FeTi2TaO8 [Cmmm, orthorhombic] was studied in ML-HSE06, where its predicted VBM–CBM gap equals 3.23 eV.
CaMg2N2 [P-3, trigonal] was studied in ML-HSE06, where its predicted VBM–CBM gap equals 3.17 eV.
Within ML-G0W0 with spin-orbit coupling, BaCuO2 [P3_121, trigonal] is found to have a predicted VBM–CBM gap of 2.07 eV.
Within ML-DD-RSH-CAM with spin-orbit coupling, AlB15Te12Se4 [Cm] is found to have a predicted VBM–CBM gap of 1.88 eV.
C4H2Cl2N2 [P2_1/c, monoclinic] was studied in ML-HSE06, where its predicted VBM–CBM gap equals 4.62 eV.
NaPuTl3Ag2I5F6 [P2_1/c, monoclinic] was studied in ML-HSE06, where its predicted VBM–CBM gap equals 1.63 eV.
BaSr3Ca4Cd4P8 [Pm, monoclinic] was studied in ML-HSE06, where its predicted VBM–CBM gap equals 1.51 eV.
Within ML-HSE06, Na2TlW2Mo2O12 [P-4m2, tetragonal] is found to have a predicted VBM–CBM gap of 0.00 eV.
Bi31AlO32Te16 [P4mm] was studied in ML-HSE06, where its predicted VBM–CBM gap equals 0.79 eV.
Sr9Ca17CdO27 [R3m, rhombohedral] was studied in ML-G0W0 with spin-orbit coupling, where its predicted VBM–CBM gap equals 5.55 eV.
Au2Bi3 [P6_3/mmc, hexagonal] was studied in ML-HSE06 with spin-orbit coupling, where its predicted VBM–CBM gap equals 0.00 eV.
Within ML-HSE06, KInW2O8 [R-3m, rhombohedral] is found to have a predicted VBM–CBM gap of 6.10 eV.
C34H30Pu2NiO12 [P-1, triclinic] was studied in ML-HSE06, where its predicted VBM–CBM gap equals 2.77 eV.
Within ML-HSE06, Mn2Ir3Au6O12 [P222] is found to have a predicted VBM–CBM gap of 0.57 eV.
Within ML-HSE06, ScAl4GaP6O24 [P2_1, monoclinic] is found to have a predicted VBM–CBM gap of 6.90 eV.
Within ML-HSE06, K2DyU3O12 [R-3m, rhombohedral] (remark: 4f levels left out) is found to have a predicted VBM–CBM gap of 3.21 eV.
Within ML-HSE06, Ba2SnHfSe5 [Cmc2_1, orthorhombic] is found to have a predicted VBM–CBM gap of 0.72 eV.
ScGaP [I4/mmm, tetragonal] was studied in ML-HSE06, where its predicted VBM–CBM gap equals 0.00 eV.
GdGeCl [C2/m, monoclinic] was studied in ML-HSE06, where its predicted VBM–CBM gap equals 0.00 eV.
AgAu5Se3 [P6_3/mcm, hexagonal] was studied in ML-HSE06, where its predicted VBM–CBM gap equals 0.00 eV.
Y6LuZr2Al6 [F-43m, cubic] was studied in ML-HSE06, where its predicted VBM–CBM gap equals 0.00 eV.
C2H4ONF [P-1, triclinic] was studied in ML-HSE06, where its predicted VBM–CBM gap equals 6.43 eV.
BaCu2GeSe4 [I222] was studied in ML-GW (G₀W₀@r²SCAN), where its predicted VBM–CBM gap equals 1.11 eV.
KMoO(PO4)F [P4/nmm, tetragonal] was studied in ML-HSE06, where its predicted VBM–CBM gap equals 2.77 eV.
Within ML-HSE06, CdAgAs [F-43m, cubic] is found to have a predicted VBM–CBM gap of 0.00 eV.
Ni8Pt2Ge [C2/m, monoclinic] was studied in ML-HSE06, where its predicted VBM–CBM gap equals 0.00 eV.
ReSiP [P3m1, trigonal] was studied in ML-HSE06, where its predicted VBM–CBM gap equals 0.03 eV.
La5CoAu2N [Cmc21] was studied in ML-HSE06, where its predicted VBM–CBM gap equals 0.00 eV.
Within ML-DD-r²SCANH with spin-orbit coupling, KSc2SeS3 [P2_1/c, monoclinic] is found to have a predicted VBM–CBM gap of 2.27 eV.
Within ML-HSE06, RbAgPaF6 [P-31c] is found to have a predicted VBM–CBM gap of 2.68 eV.
Within ML-HSE06+D3, ZnAlSbS [R3m, rhombohedral] is found to have a predicted VBM–CBM gap of 0.69 eV.
Within ML-HSE06, InTe3 [Im-3, cubic] is found to have a predicted VBM–CBM gap of 0.00 eV.